Task: estimate the ML-DFT-r2SCAN result for ScYO3 [Pnma].
Answer: effective hole mass 1.82 m_0

Q: What does ML-DFT-r2SCAN give for ScPaFe6Ge5 [#38]?
A: The shear modulus μ is 71 GPa.

Q: What does ML-DFT-r2SCAN give for Sr4BSbPt6Au8 [#166]?
A: The shear modulus μ is 26.3 GPa.

Task: estimate the ML-DFT-HSE06 result for chlorine replacing oxygen (Cl_{O}) in strontium orthogermanate (Sr2GeO4) [#14] (remark: further charges may be stable).
Answer: E(+/0) - E_VBM 4.27 eV

Task: estimate the ML-DFT-r2SCAN result for Ba11Sr3SbPt4Au3 [#8].
Answer: estimated Eg 0.00 eV

Q: What does ML-r2SCAN on a learned potential's paths give for strontium vacancy hopping in SrSi4O9 [#150] (ion charge: 2, path: the easiest)?
A: The migration energy ΔEm is 2.12 eV.

Task: estimate the ML-r2SCAN and HSE06 result for Rb3PuO4(OH)2·3H2O [#15].
Answer: electronic dielectric constant 2.59

Task: estimate the ML-r2SCAN+U result for InCrO3 [#14].
Answer: shear modulus μ 93 GPa

Task: estimate the ML-r2SCAN and r2SCAN+rVV10 result for C18H20N4O8 [P-1].
Answer: static dielectric constant κ 4.28

Task: estimate the ML-r2SCAN and r2SCAN+rVV10 result for Ge3AsP2 [#12].
Answer: static dielectric constant κ 12.4

Q: What does ML-DFT-r2SCAN give for the (110) surface of BaPdSnSi2 [I4mm]?
A: The DFT-r2SCAN adsorption energy of atomic nitrogen is -0.70 eV.

Task: estimate the ML-r2SCAN+rVV10 result for the (100) surface of Rb3SnGeBr7 [Cm].
Answer: ionization potential (IP) 5.29 eV